Machine-learning estimates, not calculations

Fd-3m ScNi2(111) on a P6_3/mmc hafnium(0001) substrate
functional: estimated r2SCAN+rVV10
work of separation: 4.6 J/m²

P6/mmm ZrB2(11-20) on Fm-3m Rh(111)
functional: estimated r2SCAN+rVV10
work of separation: 5.1 J/m²

zirconium(0001)/tantalum disilicide (10−11) interface
functional: estimated r2SCAN+rVV10
remark: this method has passed no lab check, and failed one on pairs that react
work of separation: 3.8 J/m²

P-3m1 Ho2O2Se(01-11) on I-42m Cu2ZnGeS4(001)
functional: estimated r2SCAN+rVV10
work of separation: 0.6 J/m²